Surrogate-model predictions

We ran estimated HSE06 on interstitially diffusing Fe with charge +1 in SiC (4H) and found that its energy barrier for diffusion (excluding formation) is 2.24 eV.
When substitutional Si on the N sublattice next to Ta on the Si site in β-Si3N4 is calculated with ML-HSE06 (remark: shallow levels aren't counted), the transition level above valence band (0/-1) is 4.11 eV.
When the nearest-neighbour pair of a single Ca atom replacing Al and O at an interstitial site in α-Al2O3 is calculated with estimated HSE06, the fixed-charge binding energy (q = +1) is 1.24 eV.
When Te substituting for P paired with interstitial Ni in zinc-blende GaP is calculated with ML-predicted HSE06, the pair binding energy at total charge +2 is -0.4 eV.
When the O_N-Te_N complex in wurtzite AlN is calculated with surrogate HSE06, the complex binding energy, O_N(+1) + Te_N(+2) → O_N–Te_N(+3) is -0.7 eV.
We ran estimated HSE06 on Te atom at an interstitial site carrying total charge +2 in Cu2O (cuprite) and found that its migration barrier is 0.62 eV.
We ran estimated HSE06 on a complex of Br at an O site and a Fe_Ge substitution in alpha-quartz GeO2 (P3121) and found that its charge-conserving binding energy for Br_O(+1) + Fe_Ge(+1) → Br_O–Fe_Ge(+2) is -0.14 eV.
We ran estimated HSE06 on La at a site normally held by Hf and interstitial N on neighbouring sites in monoclinic HfO2 (P21/c) (remark: shallow levels aren't counted) and found that its ε(-1/-2) measured down from the conduction band edge is 2.82 eV.
When the nearest-neighbour configuration of Be at an interstitial site and In at a site normally held by W in 2H-WSe2 (P63/mmc) is calculated with ML-HSE06, the binding energy with the Fermi level at the conduction band's bottom is 1.08 eV.
When the Hf_Ga-V_Zn complex in InGaZnO4 (P2/m) (an ordered alloy) is calculated with ML-HSE06, the reaction energy gain for Hf_Ga(+1) + v_Zn(-1) → Hf_Ga–v_Zn(0) is 0.74 eV.
We ran estimated HSE06 on Zr migration by the vacancy mechanism in CaF2 (Fm-3m) (fluorite-type, on Ca's site, paired with a vacancy of Ca, charge 0) and found that its energy barrier for diffusion (excluding formation) is 2.87 eV.
We ran ML-HSE06 on Na occupying one Y site and Si at a site normally held by O on neighbouring sites in bixbyite Y2O3 and found that its binding energy (positive if they attract) (Na_Y(-2) + Si_O(+2) → Na_Y–Si_O(0)) is 2.26 eV.
We ran ML-estimated HSE06 on one O atom in an interstitial position with F at an interstitial site as its nearest neighbour in β-Ga2O3 and found that its binding energy (attraction positive) for F_i(-1) + O_i(0) → F_i–O_i(-1) is 0.53 eV.
When the nearest-neighbour configuration of interstitial F and the C_Zr substitutional defect in monoclinic ZrO2 is calculated with ML-estimated HSE06 (remark: shallow levels aren't counted), the transition level above valence band (-1/-3) is 4.4 eV.
When Fe on Ga's site next to interstitial O in wurtzite GaN is calculated with estimated HSE06, the binding energy for all-neutral constituents is 0.21 eV.
When the Sn-on-La substitution as a nearest neighbour of the Zr-on-La substitution in rhombohedral LaAlO3 is calculated with surrogate HSE06 (remark: shallow levels aren't counted), the transition level for +2/0 relative to the VBM is 3.73 eV.
When the 1NN complex of substitutional Ga on the Si site with the In_Ge substitutional defect in zinc-blende SiGe (an ordered alloy) is calculated with ML-estimated HSE06 (remark: shallow levels aren't counted), the thermodynamic -1/-2 level above the valence band is 0.38 eV.
We ran ML-predicted HSE06 on B on Sr's site next to Li on Sr's site in tetragonal SrTiO3 (remark: shallow levels aren't counted) and found that its ε(+2/+1) above the valence band maximum is 0.37 eV.
When F on the O sublattice paired with the Mn_Si substitutional defect at nearest-neighbour distance in HfSiO4 (I41/amd) is calculated with ML-estimated HSE06 (remark: shallow levels aren't counted), the +2/+1 charge-state transition energy above the VBM is 1.28 eV.
When B on Ti's site next to interstitial O in rutile (TiO2) is calculated with ML-estimated HSE06, the binding energy with pair and constituents neutral is 1.04 eV.
When a nearest-neighbor pair of a N_i interstitial and a Re_W substitution in 2H-WS2 (P63/mmc) is calculated with ML-HSE06, the binding energy in the neutral charge state is 1.1 eV.
When an extra Li atom between lattice sites immediately neighbouring the P-on-Si substitution in alpha-quartz SiO2 is calculated with estimated HSE06, the fixed-charge binding energy (q = 0) is 2.1 eV.
When a La_Mg substitution next to a copper atom at an interstitial site in rock-salt MgO is calculated with estimated HSE06 (remark: shallow levels aren't counted), the ε(+3/+2) referenced to the valence band edge is 1.93 eV.
When Br on As's site next to Sc on Al's site in zinc-blende AlAs is calculated with estimated HSE06 (remark: shallow levels aren't counted), the ε(+2/+1) above the valence band maximum is 1.39 eV.
When Cl(C) diffusing via V(C) in charge state -1 in diamond is calculated with surrogate r2SCAN, the migration barrier is 6.6 eV.
When the Cl_P–V_P complex carrying total charge +1 in InP (zinc-blende) is calculated with surrogate r2SCAN, the migration barrier is 2.19 eV.
When Re hopping via vacancies in Ge (Fd-3m) (diamond-cubic, on Ge's site, paired with a vacancy of Ge, charge -1) is calculated with ML-r2SCAN, the migration barrier is 1.84 eV.
When La substituting B and migrating via a B vacancy carrying total charge -3 in BN (zinc-blende) is calculated with surrogate r2SCAN, the hopping barrier for long-range diffusion is 3.89 eV.
We ran estimated HSE06 on Lu on Zn's site next to Mn on Zn's site in wurtzite ZnO (P63mc) and found that its neutral complex dissociation energy is 0.14 eV.
When W interstitial with charge +3 in In2O3 (bixbyite) is calculated with ML-estimated r2SCAN, the kinetic barrier to long-range diffusion is 1.84 eV.
We ran ML-HSE06 on a complex of Hf replacing a Zr atom and a N interstitial in HfZrO4 (Pc) (an ordered alloy) (remark: shallow levels aren't counted) and found that its depth of the -1/-2 level below the CBM is 0.29 eV.